Estimated by a model fitted to DFT

HfZrO4 in Pc, W_Hf-V_Hf pair, an ordered alloy
functional: ML-predicted HSE06
remark: shallow levels aren't counted
transition level above valence band (-4/-5): 5.26 eV

monoclinic ZrO2, Cd_Zr substitution next to substitutional Y on the Zr sublattice
functional: surrogate HSE06
binding energy, neutral complex from neutral partners: 0.88 eV

2H-WS2 in P63/mmc, Sc_W-Cu_i pair
functional: ML-predicted HSE06
remark: shallow levels aren't counted
0/-1 level relative to the VBM: 0.19 eV

rock-salt MgO, first-neighbour pair formed by a single H interstitial and interstitial H
functional: ML-predicted HSE06
binding energy (positive if they attract) (H_i(+1) + H_i(+1) → H_i–H_i(+2)): -0.08 eV